Task: estimate the ML-HSE06+SOC result for the junction between ZnxMg1−xS (x = 0.0625) and In0.1875Al0.375Ga0.4375As, (110) orientation, at the in-plane lattice constant of GaAs (remark: this method failed a lab check).
Answer: hole barrier from the first layer into the second -2.40 eV

Task: estimate the ML-HSE06+SOC result for the junction between InxGa1−xAs (x = 0.5) and CdxMg1−xSe (x = 0.875), (110) orientation, at the in-plane lattice constant of In0.269Ga0.731As (remark: this method failed a lab check).
Answer: hole barrier from the first layer into the second 0.81 eV

Task: estimate the ML-HSE06+SOC result for In0.8125Al0.1875As0.625P0.375/Hg0.125Zn0.875S0.375Te0.625 on InP(001) (remark: this method failed a lab check).
Answer: hole barrier from the first layer into the second -0.01 eV

Q: What does ML-HSE06+SOC give for the junction between InAs1−xPx (x = 0.8125) and AlAs, (001) orientation, at the in-plane lattice constant of In0.375Ga0.625As (remark: this method failed a lab check)?
A: The hole barrier from the first layer into the second is 0.17 eV.

Task: estimate the ML-HSE06+SOC result for the junction between Al0.5625Ga0.4375As0.3125P0.6875 and AlAs, (001) orientation, at the in-plane lattice constant of ZnS0.4375Te0.5625 (remark: this method failed a lab check).
Answer: hole barrier from the first layer into the second 0.09 eV

Task: estimate the ML-HSE06+SOC result for the junction between Si1−xGex (x = 0.25) and Si0.65625Ge0.28125Sn0.0625, (001) orientation, at the in-plane lattice constant of Si0.5Ge0.5 (remark: this method failed a lab check).
Answer: hole barrier from the first layer into the second -0.14 eV

Task: estimate the ML-HSE06+SOC result for In0.5Al0.5As0.75P0.25/GaAs on GaAs(110) (remark: this method failed a lab check).
Answer: hole barrier from the first layer into the second -0.19 eV

Task: estimate the ML-HSE06+SOC result for the junction between AlAs1−xSbx (x = 0.375) and MgTe, (001) orientation, at the in-plane lattice constant of CdS (remark: this method failed a lab check).
Answer: hole barrier from the first layer into the second 0.68 eV